These calculated values have been blurred a little, so none is exact.

For the Ev(HfS2) - Ev(PdS2) of PdS2 on HfS2 (remark: this method failed a lab check: barrier for holes), approximate r²SCAN+rVV10 with HSE06 band edges yields -0.53 eV.
Result for fluorine replacing oxygen adjacent to the silicon vacancy in hafnon (HfSiO4) (remark: the host may rearrange around F_O–v_Si(0); F_O–v_Si can rearrange into a lower defect), approximate PBE0 level, E(0/-3) - E_VBM: 3.43 eV.
Result for O on P's site next to O on P's site in zinc-blende InP (F-43m), approximate r2SCAN level, metastable E(+1/0) - E_VBM: about 0.0 eV.
The approximate HSE06 data give the bulk-to-interface segregation energy ΔE_seg (In0.5Al0.5As bulk reference) for Ga_Al or Ga_In at the In0.5Al0.5As/InP(001) interface (1.43×10¹⁴ per cm²) as 0.00 eV.
We report the approximate r2SCAN shift of the VBO and CBO (In0.25Ga0.75As − GaAs) for B in place of Ga or In at the interface of In0.25Ga0.75As on GaAs(001) (1.56×10¹⁴ per cm²) as about 0.00 eV.
The Ec(PtTeS) - Ec(Mo0.75W0.25Se2) for monolayer PtTeS stacked on monolayer Mo0.75W0.25Se2, according to approximate r²SCAN+rVV10 with HSE06 band edges, is about -1.82 eV.
Modelling zinc interstitial migration in rutile SnO2 (q = +2) (remark: The lowest form's or the saddle's largest moves, in the smaller cell and then in HSE06, add up to over 0.8 Å, so HSE06's value is less sure) with approximate r2SCAN, one finds that the upper-bound migration barrier for 3D percolation is 1.89 eV.
At the approximate r2SCAN level, the three-dimensional migration energy for Zn migration by the interstitial mechanism in GaSb (F-43m, zinc-blende, charge 0) (remark: At the lowest form or the saddle a carrier is only weakly bound, and spreads over much of the supercell) is 1.2 eV.
Question: For orthorhombic RuAs2(101) with a tetragonal CdZnTe2(001) [zincblende (100)] overlayer, what is the interface separation energy in approximate r²SCAN+rVV10? Answer: 0.6 J/m2.
With approximate r2SCAN, the E(0/-1) - E_VBM for barium replacing hafnium adjacent to tungsten replacing hafnium in monoclinic HfO2 (#14) is about 2.56 eV.
The entry for aluminum containing dissolved boron at 600 kelvin records the approximate r2SCAN minimum segregation energy as about -1.13 eV.
Approximate r²SCAN (VASP, relaxed) segregation energy relative to the bulk for the As_Si defect at film site 1 of Si/a-Ti0.50Si0.50 interface sample 4 (coordination environment: 1 Ti, 3 Si): about -0.8 eV.
[approximate r2SCAN] The upper-bound migration barrier for 3D percolation for silicon interstitial migration in bulk 2H-WS2 (q = 0) is 2.3 eV.
For aluminum replacing silicon adjacent to antisite nitrogen on the oxygen sublattice in sinoite (Si2N2O), approximate r2SCAN gives the minimum energy found with respect to the nearest pair for charge -2 and defect–defect distance 3.34 Å as about -1.0 eV.
Property: Ev(Sb2Te2Se) - Ev(SnSe2); system: monolayer SnSe2 stacked on monolayer Sb2Te2Se (remark: unreliable, as it has next to no gap; this method failed a lab check: barrier for holes); approximate r²SCAN+rVV10 with HSE06 band edges value: 0.69 eV.
We consider the β-SiB3(110)/post-perovskite CaPtO3(010) heterojunction, for which the approximate r²SCAN+rVV10 with HSE06 band edges Ec(SiB3) - Ec(CaPtO3) is about 0.47 eV.
Note that the approximate r²SCAN+rVV10 with HSE06 band edges Ec(Bi2TeO5) - Ec(Cu3TaSe4) for the orthorhombic Bi2TeO5(100)/cubic Cu3TaSe4(110) heterojunction is about -0.6 eV.
For a HfZn2 contact on InAs(001) (remark: this method failed its lab check), the barrier height ΦBn at the approximate r²SCAN with HSE06 band edges level of theory is -0.6 eV.
